{"compound": "ZnCuTi4C2", "space_group": "P-6m2, No. 187", "system": "neutral vacant carbon site, C-rich", "method": "ML-DFT (r2SCAN)", "E_form [eV]": 3.00}
{"compound": "PdTiGe", "space_group": "P-62m, No. 189", "system": "neutral vacant palladium site, Pd-rich", "method": "ML-DFT (r2SCAN)", "E_form [eV]": 1.81}
{"compound": "TiNb4Ge3", "space_group": "I4/mcm, No. 140", "system": "neutral vacant niobium site, Nb-rich", "method": "ML-DFT (r2SCAN)", "E_form [eV]": 2.30}
{"compound": "Rh6NiV", "space_group": "I4/mmm, No. 139", "system": "neutral vacant vanadium site, V-rich", "method": "ML-DFT (r2SCAN)", "E_form [eV]": 3.39}
{"compound": "Pd2CdBaO4", "space_group": "Cmcm, No. 63", "system": "neutral vacant oxygen site, O-rich", "method": "ML-r²SCANh", "E_form [eV]": 2.87}
{"compound": "NpCe3Tl3S8", "space_group": "R-3m, No. 166", "system": "neutral vacant sulfur site, S-rich", "method": "ML-r²SCAN+rVV10", "E_form [eV]": 3.91}
{"compound": "FeF3", "space_group": "R-3c, No. 167", "system": "neutral vacant iron site, Fe-rich", "method": "ML-DFT (r2SCAN)", "E_form [eV]": 12.12}
{"compound": "BeFe14Th3", "space_group": "P-62m, No. 189", "system": "neutral vacant beryllium site, Be-rich", "method": "ML-DFT (r2SCAN)", "E_form [eV]": 1.52}
{"compound": "RbAg2PO4", "space_group": "I-42m", "system": "neutral P vacancy, P-rich", "method": "ML-DFT (r2SCAN)", "E_form [eV]": 11.46}
{"compound": "Hf2As", "space_group": "C2/m", "system": "neutral Hf vacancy, Hf-rich", "method": "ML-DFT (r2SCAN)", "E_form [eV]": 2.22}
{"compound": "WIn4O5", "space_group": "P21/c, No. 14", "system": "neutral vacant indium site, In-rich", "method": "ML-r²SCAN+rVV10", "E_form [eV]": 0.76}
{"compound": "TlPS3", "space_group": "C2/m, No. 12", "system": "neutral vacant phosphorus site, P-rich", "method": "ML-r²SCAN+rVV10", "E_form [eV]": 2.58}
{"compound": "Cs2Se2O7", "space_group": "C2/c", "system": "neutral O vacancy, O-rich", "method": "ML-DFT (r2SCAN)", "E_form [eV]": 0.78}
{"compound": "Zn8C", "space_group": "I4/mmm", "system": "neutral Zn vacancy, Zn-rich", "method": "ML-DFT (r2SCAN)", "E_form [eV]": -0.10}
{"compound": "Ba2OAtF", "space_group": "C2/m, No. 12", "system": "neutral vacant oxygen site, O-rich", "method": "ML-DFT (r2SCAN)", "E_form [eV]": 5.56}
{"compound": "In5Pd6Mn", "space_group": "Cmmm, No. 65", "system": "neutral vacant palladium site, Pd-rich", "method": "ML-DFT (r2SCAN)", "E_form [eV]": 0.96}